Surrogate-model predictions for possibly hypothetical materials (not calculations)

1. hexagonal LaPt2Ge (space group P6_222, no. 180): ML-r2SCAN average linear thermal expansion coefficient at room temperature 10.3 10⁻⁶/K
2. hexagonal Mo2O3S (space group P-6m2, no. 187): ML-r2SCAN+rVV10 average linear thermal expansion coefficient at room temperature 6.1 10⁻⁶/K
3. monoclinic Al20Hg5As20Se2S3 (space group Pc, no. 7): ML-r2SCAN, quasi-harmonic to first order mean linear thermal expansion coefficient at room temperature from r2SCAN 5.6 10⁻⁶/K
4. Cu3HfTa3O11 (space group P63/m): ML-r2SCAN+U average linear thermal expansion coefficient at room temperature 4.6 10⁻⁶/K
5. hexagonal SeCa (space group P6_3/mmc, no. 194): ML-r2SCAN, quasi-harmonic to first order mean linear thermal expansion coefficient at room temperature from r2SCAN 14.2 10⁻⁶/K
6. In5Ir3 (space group P63/mcm): ML-r2SCAN average linear thermal expansion coefficient at room temperature 11.4 10⁻⁶/K
7. hexagonal Nb9V3N4 (space group P-6, no. 174): ML-r2SCAN average linear thermal expansion coefficient at room temperature 5.8 10⁻⁶/K
8. monoclinic Sc3ZrNb2Al2 (space group Pm, no. 6): ML-r2SCAN, quasi-harmonic to first order mean linear thermal expansion coefficient at room temperature from r2SCAN 8.9 10⁻⁶/K